At the ML-r²SCAN+rVV10 with HSE06 band edges level, a Cd monovacancy (VCd) in Ag₂CdSnSe₂S₂ (Fmm2) (remark: further charges may be stable) shows a (0/1-) charge transition level above the VBM of 0.18 eV. At the ML-HSE06 hybrid DFT level, an Ir-on-W substitution (IrW) in magnesium tungstate (MgWO₄) (P2/c) (remark: further charges may be stable) shows a (0/1-) charge transition level above the VBM of 1.78 eV. At the ML-DD-RSH-CAM level, a Rb-on-Ba substitution (RbBa) in Ba₁₆H₁₆I₄Cl₃F₉ (Ibca) (remark: further charges may be stable) shows a (0/1-) charge transition level above the VBM of 1.72 eV. According to ML-HSE06 hybrid DFT, a Cl-on-O substitution (Cl_O) in CaH₂V₂O₇ (P3̄1m) (remark: further charges may be stable) has a (0/1-) charge transition level above the VBM of 4.29 eV.